Estimates, from a fitted model

Columns: ML-estimated electrical resistivity [μΩ·cm]; ML-estimated enthalpy of formation from the elements [eV/atom]
TaSiP, 78 -0.72
AsSeZr2, 140 -1.42
Ni0.8Cu0.2, 5.5 -0.02
BaGdZnAgGe2, 100 -0.62
Zr0.97Se0.03, 68 -0.16
Fe5S2, 230 -0.25
GdNi2B2Br, 90 -0.75
In8Ir2O, 190 -0.39
AlNi0.48Cu0.52, 10 -0.45
Co5GeB2 (space group I4/mcm, #140), 75 -0.26
TmMn6AlGe5, 170 -0.34
Zn0.04In0.96 (space group I41/amd), 14 -0.02
ClNiGe, 37 -0.60
SmNi2B2C (space group I4/mmm, #139), 40 -0.49
PrRe4In2, 120 -0.09
La2Ni3Bi6P3, 80 -0.52
Tl2Pd0.06Pt2.94, 120 -0.18
AlZr3Sb, 80 -0.75
Ni2S2Se, 120 -0.40
AuB0.5Si0.5, 34 0.07
Zr2Y2Ga4P2Rh5, 100 -1.03
CoTaMnBi, 240 -0.06
YOsPd3, 37 -0.45
K(MnSb)2, 210 -0.34